Estimated by a model fitted to DFT

formula & space group & case & functional & result \\
\hline
4H-SiC & - & fluorine-manganese pair (F_{C}–Mn_{Si}) & ML-estimated HSE06 & binding energy E_b ((F_{C}-Mn_{Si})⁰ formed from F_{C}⁺¹ + Mn_{Si}⁻¹, > 0 is attractive) 1.72 eV \\
cubic Y₂O₃ & Ia3̄ & lutetium-vacancy pair (Lu_{Y}–V_{Y}) & ML-estimated HSE06 & binding energy E_b ((Lu_{Y}-V_{Y})⁻³ formed from Lu_{Y}⁰ + V_{Y}⁻³, > 0 is attractive) 0.07 eV \\